Output of a DFT surrogate for known or invented materials (not first-principles results).

ML-r2SCAN gives a dilute Ga solute in Zr in P63/mmc, hexagonal an E_sol relative to the pure solute element of -0.88 eV.